Machine-learning estimates, not calculations

estimated DFT-HSE06 gives a lithium–manganese defect pair (Li_{i}–Mn_{i}) in c-diindium trioxide (remark: shallow levels aren't counted) an E(+5/+4) - E_VBM of 0.45 eV. ML-DFT-HSE06 gives a vacancy–potassium defect pair (Vac_{O}–K_{i}) in monoclinic hafnium(IV) oxide (remark: shallow levels aren't counted) an E(+2/+1) - E_VBM of 3.51 eV. surrogate DFT-HSE06 predicts that a beryllium–iron defect pair (BeAl–FeAl) in wurtzite aluminium nitride (space group P63mc, hexagonal) (remark: shallow levels aren't counted) has an E(-1/-2) - E_VBM of 3.94 eV. ML-estimated DFT-HSE06 predicts that a cobalt–cobalt defect pair (Co_{i}–Co_{i}) in elemental silicon-I (remark: shallow levels aren't counted) has an E(+2/+1) - E_VBM of 0.64 eV. ML-predicted DFT-HSE06 predicts that a silver–scandium defect pair (AgSi–ScSi) in 4H-carborundum (space group P63mc, hexagonal) (remark: shallow levels aren't counted) has an E(+1/0) - E_VBM of 0.06 eV. ML-estimated DFT-HSE06 predicts that a manganese–phosphorus defect pair (MnZr–PZr) in ordered Hf0.5Zr0.5O2 (space group Pc, monoclinic) (compositionally ordered alloy) (remark: shallow levels aren't counted) has an E(-1/-2) - E_VBM of 4.51 eV. surrogate DFT-HSE06 predicts that an aluminum–copper defect pair (AlZr–CuZr) in monoclinic zirconium(IV) oxide (remark: shallow levels aren't counted) has an E(+1/0) - E_VBM of 0.51 eV. surrogate DFT-HSE06 predicts that a boron–copper defect pair (B_{Si}–Cu_{i}) in alpha-quartz silicon(IV) oxide (remark: shallow levels aren't counted) has an E(+1/0) - E_VBM of 2.74 eV. ML-predicted DFT-HSE06 predicts that interstitial F next to interstitial Li in wurtzite GaN (space group P63mc) (remark: shallow levels aren't counted) has an E(+2/0) - E_VBM of 0.28 eV. ML-predicted DFT-HSE06 gives a calcium–chlorine defect pair (Ca_{Ga}–Cl_{i}) in ZB gallium monoarsenide (remark: shallow levels aren't counted) an E(0/-2) - E_VBM of 1.03 eV. ML-predicted DFT-HSE06 predicts that a strontium–zinc defect pair (SrW–ZnW) in 2H-tungsten(IV) selenide (remark: shallow levels aren't counted) has an E(+1/0) - E_VBM of 0.01 eV. estimated DFT-HSE06 predicts that a carbon–indium defect pair (CN–InSi) in sinoite (disilicon dinitride oxide) (remark: shallow levels aren't counted) has an E(0/-1) - E_VBM of 1.61 eV. surrogate DFT-HSE06 predicts that a lithium–manganese defect pair (Li_{i}–Mn_{i}) in diamond (carbon) (remark: shallow levels aren't counted) has an E(+3/+2) - E_VBM of 0.67 eV. estimated DFT-HSE06 gives Ca on Al's site next to interstitial Be in alpha-Al2O3 (space group R-3c) (remark: shallow levels aren't counted) an E(+2/+1) - E_VBM of 0.28 eV. ML-predicted DFT-HSE06 gives a nitrogen–oxygen defect pair (NO–OGa) in beta-gallium sesquioxide (space group C2/m, monoclinic) (remark: shallow levels aren't counted) an E(-1/-2) - E_VBM of 3.62 eV. ML-DFT-HSE06 gives a gold–hydrogen defect pair (Au_{Ge}–H_{i}) in diamond-cubic germanium (space group Fd-3m, cubic) (remark: shallow levels aren't counted) an E(-1/-2) - E_VBM of 0.53 eV. surrogate DFT-HSE06 gives a carbon–lithium defect pair (C_{O}–Li_{i}) in α-tin(II) oxide (space group P4/nmm, tetragonal) (remark: shallow levels aren't counted) an E(+5/+1) - E_VBM of 0 eV. ML-predicted DFT-HSE06 gives a vacancy of As next to interstitial Na in CuAu-I ordered InGaAs2 (space group P-4m2) (an ordered alloy) (remark: shallow levels aren't counted) an E(+2/0) - E_VBM of 0.46 eV. estimated DFT-HSE06 gives a boron–tantalum defect pair (BSn–TaSn) in cassiterite (tin(IV) oxide) (remark: shallow levels aren't counted) an E(+1/0) - E_VBM of 0.56 eV. ML-estimated DFT-HSE06 predicts that a phosphorus–manganese defect pair (P_{Ge}–Mn_{i}) in α-quartz germanium(IV) oxide (remark: shallow levels aren't counted) has an E(+3/+2) - E_VBM of 2.07 eV. surrogate DFT-HSE06 predicts that a silver–indium defect pair (AgLa–InLa) in hexagonal lanthanum sesquioxide (space group P-3m1, trigonal) (remark: shallow levels aren't counted) has an E(+1/0) - E_VBM of 0.47 eV. estimated DFT-HSE06 gives an antimony–tantalum defect pair (SbZn–TaZn) in wurtzite zinc monoxide (remark: shallow levels aren't counted) an E(+2/+1) - E_VBM of 2.33 eV. ML-predicted DFT-HSE06 predicts that a strontium–tungsten defect pair (SrY–WY) in cubic yttrium sesquioxide (space group Ia-3, cubic) (remark: shallow levels aren't counted) has an E(0/-1) - E_VBM of 4.71 eV. estimated DFT-HSE06 predicts that a vacancy–lithium defect pair (Vac_{Si}–Li_{i}) in β-trisilicon tetranitride (remark: shallow levels aren't counted) has an E(-1/-2) - E_VBM of 2.04 eV.